Every entry in this file is a machine-learned estimate of what the listed functional would return, not a calculated or measured result. Some random noise has been added.

Property: defect-defect binding energy; system: the nearest-neighbour configuration of the Zn monovacancy and a single Au atom replacing Ga in InGaZnO4 (remark: all defects neutral); surrogate HSE06 value: 0.81 eV.
Method: surrogate HSE06; property: pairwise binding energy; structure: a single vanadium atom replacing Sn immediately neighbouring the Sn vacancy in litharge-type SnO (remark: all defects neutral); value: 1.12 eV.
Property: neutral-state binding energy; system: Ru at a site normally held by Ga immediately neighbouring a single Hf interstitial in zinc-blende GaAs; surrogate HSE06 value: about 2.0 eV.
What does surrogate HSE06 give for the defect-pair binding energy (all species neutral, positive for attraction) of the Zn_Cd substitutional defect adjacent to the Fe_i defect in zinc-blende CdTe? 0.72 eV.
Within surrogate r2SCAN, the dopant segregation energy for Si substituting for Ge at the junction of Na and Ge(111) (remark: an idealized interface) comes to about 0.3 eV.
Q: What is the surrogate r2SCAN interfacial segregation energy (energy at the preferred interface site, taking the semiconductor interior as zero) for the Pt3Sn/Si(001) heterointerface hosting Al on the Si sublattice (remark: an idealized interface)? A: -2.0 eV.
Going by surrogate HSE06, the binding energy for the Re-on-Cu substitution as a nearest neighbour of substitutional Cr on the Cu site in Cu2O (Pn-3m) (remark: all defects neutral) should be about 3.2 eV.
Entry for the Ni_i defect at the interface of NbNi3 on Si(001) (remark: an idealized interface): surrogate r2SCAN interfacial segregation energy = -1.1 eV.
The pairwise binding energy that surrogate HSE06 assigns to the first-neighbour pair formed by Fe occupying one Zn site and a single Nb interstitial in zinc-blende ZnS (remark: all defects neutral) is 3.5 eV.
Based on surrogate HSE06, the interstitial-to-cluster binding energy for an interstitial Cl atom attached to a vacancy with two Ge on neighbouring lattice sites in Si (Fd-3m) (remark: all defects neutral) is estimated at about 3.5 eV.
[surrogate r2SCAN] The bulk-to-interface transfer energy (dopant energy at the best interface site minus that in the semiconductor) for an interface between PdAs2 (relaxed from COD 9012346) and Si(001) containing one B atom in place of a host Si atom (remark: an idealized interface) is -0.54 eV.
